Estimates, from a fitted model

Recall that the ML-estimated melting point of PtTm3 is 1744 K.